ML-r2SCANh predicts that orthorhombic InCuBaK₂Si₃ in Pmn2₁ has an estimated min. direct gap of 1.4 eV.
ML-r2SCAN predicts that BaSrCl2F2 in P4mm has an estimated min. direct gap of 6.2 eV.
ML-r2SCAN+U predicts that hexagonal V₅AlMgBa₂Si₄O₂₃ in P6₃/mmc has an estimated min. direct gap of 1.1 eV.
ML-r2SCAN gives monoclinic Cr₅GaS₈ in Cm an estimated min. direct gap of 1.1 eV.